Learned estimates of DFT results for known or invented materials (not simulated directly).

According to ML-r2SCAN, the (001) surface plane of Ge3Hf [I4/mmm] has a γ_surf of 0.94 J m-2.

At the ML-r2SCAN+rVV10 level, the (10-3) surface plane of C27H18Br2 [C2] shows a γ_surf of 0.08 J m-2.

At the ML-r2SCAN level, the (111) surface of TbPr3Ir6W6S21O6 [P-1] shows a γ_surf of 1.05 J m-2.

According to ML-r2SCAN, the (001) surface of Sr2V7Hf2In3C3O2 [P4mm] has a γ_surf of 0.44 J m-2.

At the ML-r2SCAN level, the (001) surface of MgNb2O6 [P21/c] shows a γ_surf of 1.09 J m-2.

At the ML-r2SCAN+rVV10 level, the (102) surface plane of As4SiSr3 [Pnma] shows a γ_surf of 0.72 J m-2.

According to ML-r2SCAN, the (210) surface plane of Fe4MoSc [F-43m] has a γ_surf of 2.41 J m-2.

According to ML-PBEsol, the (114) surface plane of As2GeZn [I-42d] has a γ_surf of 0.79 J m-2.

At the ML-r2SCAN level, the (30-1) surface plane of As4CdIn2S5Te4 [C2] shows a γ_surf of 0.26 J m-2.

At the ML-r2SCAN level, the (10-13) surface plane of CuPr2Ru3 [P3m1] shows a γ_surf of 1.47 J m-2.

According to ML-r2SCAN, the (01-11) surface of Fe7In2 [P-3m1] has a γ_surf of 1.64 J m-2.

According to ML-r2SCAN, the (102) surface plane of CFeLu [P42/mmc] has a γ_surf of 1.96 J m-2.

According to ML-r2SCAN, the (211) surface plane of CsSn [I41/acd] has a γ_surf of 0.20 J m-2.

At the ML-r2SCAN level, the (011) surface plane of AlLu3O9SiSr [P21/c] shows a γ_surf of 1.32 J m-2.

According to ML-r2SCAN, the (010) surface plane of Ga3LaOS6Zn [P21] has a γ_surf of 0.61 J m-2.

According to ML-r2SCAN, the (210) surface plane of GeNiS [P213] has a γ_surf of 1.05 J m-2.